Crystal, Method, Remark, Barrier height for electrons going from Si0.03125Ge0.96875 to Si0.25Ge0.71875Sn0.03125 [eV]
"Si1−xGex (x = 0.96875)/Si0.25Ge0.71875Sn0.03125 interface, pseudomorphic on Ge(110)", ML-HSE06 + spin-orbit coupling, this method failed a lab check, 0.01